Every entry in this file is a machine-learned estimate of what the listed functional would return, not a calculated or measured result. Some random noise has been added.

Based on ML-r2SCAN meta-GGA, the bulk-to-interface segregation energy for substitutional Se on the Ge site at the interface between Nb and Ge(111) (remark: an idealized interface) is estimated at -2.67 eV.
The value we adopt for the ML-r2SCAN meta-GGA segregation energy (best interface site versus semiconductor bulk, negative values favour pile-up) of the RhSb/Si(100) interface with a single Zr interstitial (remark: an idealized interface) is -2.8 eV.
Result for a single Al interstitial at an interface site in the SrSi (relaxed from COD 1538529)/SiGe(110) stack (remark: an idealized interface), ML-r2SCAN meta-GGA level, interface segregation energy: -2.3 eV.
The ML-r2SCAN meta-GGA data give the energy of segregation (dopant at the optimal interface site minus dopant in the semiconductor) for the Zr (hcp)/Si(111) interface with Cr at an interstitial site (remark: an idealized interface) as -2.4 eV.
We report the ML-r2SCAN meta-GGA dopant segregation energy (positive if the dopant prefers the semiconductor interior to every interface site) for one Sc atom in an interstitial position at the interface of ScAs (rock salt) on Si(100) (remark: an idealized interface) as -2.17 eV.
